Surrogate-model predictions

ML-estimated HSE06 predicts that a Fe atom at an interstitial site beside Cu at a Zr site in monoclinic ZrO2 (remark: shallow levels aren't counted) has a ε(+2/+1) − E_V of 1.22 eV.
surrogate HSE06 predicts that an Ag atom occupying a Sc site next to interstitial Be in cubic Sc2O3 (Ia-3) (remark: shallow levels aren't counted) has a (+1/0) level measured from the valence band maximum of 1.26 eV.
surrogate HSE06 gives interstitial O directly beside one Lu atom in place of a host Hf atom in monoclinic HfO2 (remark: shallow levels aren't counted) a transition level above valence band (+1/0) of 1.19 eV.
ML-predicted HSE06 predicts that a complex of Cu in place of one Ti atom and substitutional Fe on the Ti sublattice in anatase TiO2 (remark: shallow levels aren't counted) has a -1/-2 ionization level above the VBM of 1.53 eV.
surrogate HSE06 predicts that the 1NN complex of Ti substituting for C with the C interstitial in 4H-SiC (remark: shallow levels aren't counted) has a +3/+2 level relative to the VBM of 0.48 eV.
ML-estimated HSE06 gives a complex of Sn at an Al site and Ta at an Al site in alpha-Al2O3 (remark: shallow levels aren't counted) a 0/-1 thermodynamic level (from VBM) of 6.42 eV.
surrogate HSE06 predicts that Ti substituting for W in the first coordination shell of the Li interstitial in 2H-WS2 (remark: shallow levels aren't counted) has a ε(0/-1) above the valence band maximum of 0.17 eV.
surrogate HSE06 gives a complex of Ag replacing a Si atom and Ti on the Si site in beta-Si3N4 (remark: shallow levels aren't counted) a transition level above valence band (0/-1) of 0.9 eV.
estimated HSE06 predicts that the nearest-neighbour pair of one H atom in an interstitial position and Se on the P sublattice in zinc-blende GaP (remark: shallow levels aren't counted) has an energy of the +2/0 transition above the valence band top of 0.66 eV.
ML-DFT-HSE06 gives the complex formed by a gallium-for-magnesium substitution and an interstitial vanadium atom in MgO (remark: shallow levels aren't counted) a transition level above valence band (+4/+3) of 1.93 eV.
ML-predicted HSE06 gives a complex of a V_Ti vacancy and an extra, interstitial Co atom in tetragonal SrTiO3 (I4/mcm) (remark: shallow levels aren't counted) a ε(-1/-2) above the valence band maximum of 1.5 eV.
ML-predicted HSE06 gives Sn on Ga's site next to interstitial Ga in β-Ga2O3 (C2/m) (remark: shallow levels aren't counted) a ε(+2/0) − E_V of 4.18 eV.
surrogate HSE06 gives the Ca_Al substitutional defect next to substitutional Si on the N site in wurtzite AlN (P63mc) (remark: shallow levels aren't counted) a 0/-1 charge-state transition energy above the VBM of 2.82 eV.
ML-HSE06 gives the Mg_Ge-Ti_Ge pair in quartz-type GeO2 (remark: shallow levels aren't counted) a thermodynamic charge transition level (+2/+1) from the valence band of 0.36 eV.
estimated HSE06 gives the Cu_Zn-Ni_i pair in zinc-blende ZnS (F-43m) (remark: shallow levels aren't counted) a thermodynamic 0/-1 level above the valence band of 1.97 eV.
ML-predicted HSE06 predicts that a single As atom replacing O and the Ni-on-La substitution on neighbouring sites in rhombohedral LaAlO3 (R-3c) (remark: shallow levels aren't counted) has an energy of the -1/-2 transition above the valence band top of 2.74 eV.
ML-HSE06 gives C occupying one O site in the first coordination shell of substitutional Li on the In site in cubic In2O3 (remark: shallow levels aren't counted) a thermodynamic +4/+2 level above the valence band of 1.87 eV.
ML-estimated HSE06 predicts that the Mg-on-Sn substitution directly beside K on the Sn sublattice in rutile SnO2 (remark: shallow levels aren't counted) has a transition level above valence band (-1/-2) of 1.64 eV.
estimated HSE06 gives the nearest-neighbour pair of Ba occupying one Si site and the As-on-Si substitution in α-quartz SiO2 (remark: shallow levels aren't counted) a ε(+1/0) above the valence band maximum of 1.8 eV.
ML-estimated HSE06 predicts that carbon in place of one silicon atom paired with a vacancy on the silicon site in zircon, ZrSiO4 (remark: shallow levels aren't counted) has a ε(0/-1) referenced to the valence band edge of 2.27 eV.
ML-predicted HSE06 gives a nearest-neighbor pair of an extra, interstitial tellurium atom and an extra, interstitial nickel atom in zinc-blende CdTe (remark: shallow levels aren't counted) a transition level above valence band (+2/+1) of 0.39 eV.
ML-predicted HSE06 gives Al on In's site next to a vacancy of Ga in InGaZnO4 (P2/m) (an ordered alloy) (remark: shallow levels aren't counted) a +1/0 thermodynamic level (from VBM) of 0.5 eV.
ML-predicted HSE06 predicts that the Nb_B-H_i complex in h-BN (P63/mmc) (remark: shallow levels aren't counted) has a location of ε(0/-1) above the valence band edge of 4.29 eV.
ML-predicted HSE06 gives the Ag_Ga-Mg_Ga complex in wurtzite GaN (remark: shallow levels aren't counted) a -1/-2 level, VBM-referenced of 1.32 eV.